Surrogate-model predictions

{"compound": "Pm-3m YAg(111) on P63/mcm Hf5Si3(0001)", "method": "surrogate r²SCAN+rVV10", "work of separation [J/m²]": 2.76}
{"compound": "cubic Co (110)/orthorhombic Nb3B4 (101) stack", "method": "surrogate r²SCAN+rVV10", "work of separation [J/m²]": 4.5}
{"compound": "cubic Ni (100)/hexagonal MoTe2 (0001) stack", "method": "surrogate r²SCAN+rVV10", "remark": "this method failed a lab check: work of separation", "work of separation [J/m²]": 1.69}
{"compound": "R-3m RbYS2(11-20) on P63mc CdS(10-10)", "method": "surrogate r²SCAN+rVV10", "work of separation [J/m²]": 0.68}
{"compound": "cubic ScSe (100)/orthorhombic Ru2Si (001) stack", "method": "surrogate r²SCAN+rVV10", "work of separation [J/m²]": 2.56}
{"compound": "hexagonal Co (0001)/cubic ZrRh3 (111) stack", "method": "surrogate r²SCAN+rVV10", "work of separation [J/m²]": 4.24}
{"compound": "tetragonal IrO2 (110)/orthorhombic TaNi3 (001) stack", "method": "surrogate r²SCAN+rVV10", "work of separation [J/m²]": 3.08}
{"compound": "hexagonal YSi2 (10-11)/orthorhombic Ge2ON2 (100) stack", "method": "surrogate r²SCAN+rVV10", "remark": "this method failed a lab check: work of separation", "work of separation [J/m²]": 2.54}
{"compound": "cubic CdTe (110)/cubic CuCl (110) stack", "method": "surrogate r²SCAN+rVV10", "work of separation [J/m²]": 0.2}
{"compound": "trigonal SiTe2 (0001)/tetragonal In (001) stack", "method": "surrogate r²SCAN+rVV10", "work of separation [J/m²]": 0.73}
{"compound": "cubic ScAs (100)/orthorhombic SiSe2 (010) stack", "method": "surrogate r²SCAN+rVV10", "remark": "this method failed a lab check: work of separation", "work of separation [J/m²]": 0.32}
{"compound": "CoAl(110) on GeO2(0001) (quartz structure)", "method": "surrogate r²SCAN+rVV10", "remark": "this method failed a lab check: a work of adhesion's change between two substrates", "work of separation [J/m²]": 0.41}
{"compound": "P-3m1 PdTe2(0001) on P63/mmc Hf(10-10)", "method": "surrogate r²SCAN+rVV10", "work of separation [J/m²]": 2.69}
{"compound": "tetragonal HfO2 (100)/tetragonal BiOF (001) stack", "method": "surrogate r²SCAN+rVV10", "work of separation [J/m²]": 0.84}
{"compound": "cubic Ag (111)/hexagonal NiSb (10-10) stack", "method": "surrogate r²SCAN+rVV10", "work of separation [J/m²]": 1.42}
{"compound": "trigonal Ta2N (10-10)/hexagonal YCu5 (10-10) stack", "method": "surrogate r²SCAN+rVV10", "work of separation [J/m²]": 3.19}